Estimates, from a fitted model

The ML-estimated band gap of Sc2.23Te6Pr1.77 equals 0.81 electron-volts.

Input parameters for Sr(HO)2: ML-estimated polycrystalline shear modulus = 20.9 GPa

"Sr2SeSO8","ML-estimated formation enthalpy","-2.27 eV per atom"

CsYO2 shows an ML-estimated ion-clamped dielectric constant of around 3.5.

Pd5SnSb0.05As0.95 (P4/mmm) is characterized by a room-temperature ML-estimated unit-cell parameter a of 4.063 Å.

What's the ML-estimated compression modulus of Ca2CdSe3? It's 58 gigapascals.

Key facts about Rb2Hf2O5
• ML-estimated highest phonon frequency: 79 meV

Ir0.88Cr0.12O2 — ML-estimated bulk modulus: 324 GPa

ZrMoPd (ML-estimated shear modulus: 57 GPa)

Per our discussion, GaSb0.38As0.62 has an ML-estimated band gap of 0.72 electron volts.

For LuMn6Ga0.21Ge5.79 (P6/mmm): ML-estimated bulk modulus K ≈ 104 GPa

In addition, the ML-estimated volume per atom of MnPO4 is 11.40 Å³.

NbNiTe5 | ML-estimated lattice contribution to the thermal conductivity | 5.9 W/(m K)

Under ambient conditions, Pm2GaSbO7 has an ML-estimated room-temperature thermal conductivity of 3.62 W/(m K).

In what follows, the ML-estimated Debye temperature of P63mc AlN0.98P0.02 is taken as 880 K.

material=Na0.8Li0.2GaSi2O6, property=ML-estimated band gap E_g, value=6.98 eV